1. La3VO7 (R3m, rhombohedral), temperature: 300: ML-r2SCAN meta-GGA isotopically pure average lattice thermal conductivity at room temperature (r2SCAN, BTE) 1.8 W/(m·K)